formula  space group  method  remark  result
CdCrS<sub>7</sub>Y<sub>3</sub>  P6<sub>3</sub>, no. 173  ML-DFT (r2SCAN)  without LO-TO splitting  highest zone-center phonon 381 cm-1
monolayer MoSe2 on ZrSiSe  -  ML-r²SCAN+rVV10 with HSE06 band edges  this method failed a lab check  electron barrier 1.19 eV